Surrogate-model predictions

Within surrogate hybrid DFT (HSE06), the (Cu_{C}–Si_{C}) defect complex in 4H-SiC is found to have a binding energy for neutral defects (energy released on pairing) of 0.7 eV. Cu_{i} diffusion in α-quartz SiO2 (neutral charge state) was studied in surrogate hybrid DFT (HSE06), where its migration barrier equals 0.13 eV. Within ML-predicted hybrid DFT (HSE06), the (Cd_{Hf}–N_{O}) defect complex in baddeleyite-type HfO2 is found to have a binding energy for (Cd_{Hf}–N_{O}) (q = +1) from Cd_{Hf} (q = -2) + N_{O} (q = +3) (energy released on pairing) of 2.67 eV. The (Mo_{Zr}–P_{Zr}) defect complex in monoclinic ZrO2 was studied in estimated hybrid DFT (HSE06), where its binding energy for (Mo_{Zr}–P_{Zr}) (q = +2) from Mo_{Zr} (q = +1) + P_{Zr} (q = +1) (energy released on pairing) equals 0.25 eV. Within estimated hybrid DFT (HSE06), the (C_{Ga}–Si_{Ga}) defect complex in As1 Ga1 (remark: shallow levels aren't counted) is found to have a (2+/0) transition level above the valence band of 0.94 eV. Within ML-predicted hybrid DFT (HSE06), the (Sn_{Al}–O_{i}) defect complex in α-Al2O3 (remark: shallow levels aren't counted) is found to have a (−/3−) transition level below the conduction band of 1.68 eV. Within surrogate hybrid DFT (HSE06), the (Br_{Si}–Zn_{Si}) defect complex in Si is found to have a binding energy for neutral defects (energy released on pairing) of 3.14 eV. Within estimated hybrid DFT (HSE06), the (Br_{O}–C_{i}) defect complex in rutile GeO2 (#136) is found to have a binding energy for (Br_{O}–C_{i}) (q = +1) from Br_{O} (q = +1) + C_{i} (q = 0) (energy released on pairing) of 0.24 eV. The (S_{F}–H_{i}) defect complex in fluorite CaF2 was studied in ML-predicted hybrid DFT (HSE06) (remark: shallow levels aren't counted), where its (4+/2+) transition level above the valence band equals 1.73 eV. Sb on Zr's site next to Si on Hf's site in HfZrO4 (Pc) (an ordered alloy) was studied in ML-estimated hybrid DFT (HSE06), where its binding energy for (Sb_{Zr}–Si_{Hf}) (q = +1) from Sb_{Zr} (q = +1) + Si_{Hf} (q = 0) (energy released on pairing) equals 0.41 eV. Within estimated hybrid DFT (HSE06), Pd migration by the interstitial mechanism in LaAlO3 (R-3c) (rhombohedral, charge +2) is found to have a migration barrier of 1.69 eV. The (Lu_{Ga}–P_{N}) defect complex in Ga1 N1 was studied in ML-hybrid DFT (HSE06) (remark: shallow levels aren't counted), where its (4+/+) transition level above the valence band equals 0.11 eV. Within ML-predicted DFT (r2SCAN), Cr_{i} diffusion in Te1 Zn1 (2+ charge state) is found to have a migration barrier of 0.77 eV. Au migration by the interstitial mechanism in MgO (Fm-3m) (rock-salt, charge +3) was studied in ML-hybrid DFT (HSE06), where its migration barrier equals 1.62 eV.